Surrogate-model predictions

| crystal | theory | remark | work of separation [J/m²] |
|---|---|---|---|
| TiB (101) [Pnma]/NbSe$_{2}$ (0001) [P6$_{3}$/mmc] stack | surrogate r2SCAN+rVV10 | - | 2.87 |
| Li$_{2}$O (111) [Fm-3m]/MgBr$_{2}$ (0001) [P-3m1] stack | surrogate r2SCAN+rVV10 | - | 0.21 |
| Cu (111) [Fm-3m]/Ag$_{2}$BaS$_{2}$ (0001) [P-3m1] stack | surrogate r2SCAN+rVV10 | this method failed a lab check: work of separation | 1.36 |
| Pd$_{5}$B$_{2}$ (100) [C2/c]/Pd$_{2}$Si (11-21) [P-62m] stack | surrogate r2SCAN+rVV10 | - | 2.98 |
| NdN (100) [Fm-3m]/CaWO$_{4}$ (001) [I4$_{1}$/a] stack | surrogate r2SCAN+rVV10 | - | 1.13 |
| Al (001)/CaF$_{2}$ (110) interface | surrogate r2SCAN+rVV10 | this method failed a lab check: a work of adhesion's change between two substrates | 0.4 |
| Dy (0001) [P6$_{3}$/mmc]/Zr$_{3}$Te (101) [I-4] stack | surrogate r2SCAN+rVV10 | - | 2.22 |
| Pnma Ni2Si(101) on Cmc21 Ag5SbS4(110) | surrogate r2SCAN+rVV10 | this method failed a lab check: work of separation | 1.87 |